formula  symmetry  case  functional  result
Pt₃As₂  P3̄m1, no. 164  -  ML-r²SCAN  highest plasma frequency 5.9 eV
BaTe₃S₆  Cmc2₁, no. 36  -  ML-r2SCAN+rVV10 shifted to the HSE06 gap  refractive index at 589 nm 4.3
Sr3LaGe2  Pmc21  -  ML-r²SCAN  transverse sound speed 2.0 km/s
La12Y8Si5Ge5S10  I-4m2  -  ML-r²SCAN  Poisson ratio 0.25
cubic BaS(100)/trigonal CaCd₂As₂(0001) interface  -  -  ML-r2SCAN+rVV10 with HSE06 band edges  conduction offset (film less substrate) 0.1 eV
beta-magnesium sulfate  -  300 K  ML-r2SCAN+U  tunnelling percent of conductivity 9
CuSnF₆  C2/c, no. 15  -  ML-r²SCAN  Debye temperature of the mean phonon frequency 544 K
SnGe₄O₉  C2, no. 5  -  ML-r²SCAN  largest shear d 51 pC/N
Cs₃MgCuI₁₀  P3̄, no. 147  -  ML-r²SCAN  r2SCAN gap without the coupling 0.5 eV
Yb₂Hf₃GaSi₄  P4̄m2, no. 115  -  ML-r²SCAN  interband ε2 (1.5 eV) 20
VO(AsO₄) (vanadyl arsenate)  Cmcm, no. 63  -  ML-r2SCANh  net moment 0.00 μB/atom
KPO₃ (potassium metaphosphate)  R3m, no. 160  -  ML-r²SCAN  electron Frohlich coupling 3.3